formula  symmetry  theory  hole eff. mass [mₑ]
ICl3O6  P42/mbc, tetragonal  ML-r2SCAN+rVV10  3.21